Estimated by a model fitted to DFT

Crystal; Functional; Work of separation [J/m²]
W(100) [Pm-3n] covered by cubic Pd3Sn(100); ML-predicted r2SCAN+rVV10; 4.84